Estimated by a model fitted to DFT

| Compound | Functional | Remark | Result |
|---|---|---|---|
| hexagonal Cd(0001)/pyrite-type PdSb2(111) junction | estimated r2SCAN+rVV10 | - | work of separation per unit area 1.76 J/m^2 |
| I4/mmm MoSi2(001) on P4/mmm CuAu(001) | estimated r2SCAN+rVV10 | - | work of separation per unit area 3.68 J/m^2 |
| Pm-3m TmAu(110) on I-42d AgInSe2(101) | estimated r2SCAN+rVV10 | this method failed a lab check: work of separation | work of separation per unit area 1.79 J/m^2 |
| Pm-3m Ni3Ge(110) on P63mc InN(11-20) | estimated r2SCAN+rVV10 | this method failed a lab check: work of separation | work of separation per unit area 2.85 J/m^2 |
| zinc-blende AlSb(110)/cubic NaF(100) junction | estimated r2SCAN+rVV10 | - | work of separation per unit area 0.24 J/m^2 |
| Fm-3m BaS(100) on R-3m NaScO2(0001) | estimated r2SCAN+rVV10 | - | work of separation per unit area 0.57 J/m^2 |
| hexagonal Co(0001)/rhombohedral AgScO2(01-12) junction | estimated r2SCAN+rVV10 | this method failed a lab check: work of separation | work of separation per unit area 1.55 J/m^2 |
| α-Pt2Si(101)/rhombohedral RbTmO2(0001) junction | estimated r2SCAN+rVV10 | this method failed a lab check: work of separation | work of separation per unit area 0.54 J/m^2 |
| CuZn(110) coating on N-terminated Ti3AlN(001) | estimated r2SCAN+rVV10 | this method has passed no lab check, and failed one on pairs that react | interface separation energy 2.38 J/m^2 |
| CrB-type TaB(010)/hexagonal Hf(0001) junction | estimated r2SCAN+rVV10 | - | work of separation per unit area 5.03 J/m^2 |
| hexagonal TiB2(10-12)/monoclinic Nb6C5(021) junction | estimated r2SCAN+rVV10 | - | work of separation per unit area 3.73 J/m^2 |
| P63/mcm Zr5Si3(10-10) on Fd-3m YIr2(100) | estimated r2SCAN+rVV10 | - | work of separation per unit area 4.19 J/m^2 |
| hexagonal NiSb(10-10)/rock-salt HoS(100) junction | estimated r2SCAN+rVV10 | - | work of separation per unit area 1.23 J/m^2 |
| rock-salt GdSb(100)/hexagonal TiSe(10-10) junction | estimated r2SCAN+rVV10 | - | work of separation per unit area 1.24 J/m^2 |
| MAX-phase Zr2InN(0001)/hexagonal Cr2AlC(10-10) junction | estimated r2SCAN+rVV10 | - | work of separation per unit area 3 J/m^2 |
| hexagonal C(0001)/chalcopyrite AgAlTe2(101) junction | estimated r2SCAN+rVV10 | this method failed a lab check: work of separation | work of separation per unit area 0.25 J/m^2 |
| Cu(111) coating on VB(111) | estimated r2SCAN+rVV10 | this method has passed no lab check, and failed one on pairs that react | interface separation energy 3.66 J/m^2 |
| orthorhombic Ir2Si(001)/orthorhombic PtGe2(010) junction | estimated r2SCAN+rVV10 | - | work of separation per unit area 2.7 J/m^2 |
| hexagonal Nb3S4(11-20)/cubic YN(100) junction | estimated r2SCAN+rVV10 | this method failed a lab check: work of separation | work of separation per unit area 1.25 J/m^2 |
| Zn(0001) on Zr-ended ZrB2(0001) (aluminium diboride structure) | estimated r2SCAN+rVV10 | this method has passed no lab check, and failed one on pairs that react | interface separation energy 3.2 J/m^2 |
| rhombohedral NaTmS2(10-14)/cubic Li2S(110) junction | estimated r2SCAN+rVV10 | - | work of separation per unit area 0.67 J/m^2 |
| hexagonal V2AlC(10-10)/orthorhombic Cu2SnTe3(010) junction | estimated r2SCAN+rVV10 | - | work of separation per unit area 1.08 J/m^2 |
| R-3m RbDyS2(0001) on Cmcm CaSO4(100) | estimated r2SCAN+rVV10 | - | work of separation per unit area 0.26 J/m^2 |
| monoclinic ZrSe3(001)/hexagonal CuScO2(11-20) junction | estimated r2SCAN+rVV10 | - | work of separation per unit area 0.48 J/m^2 |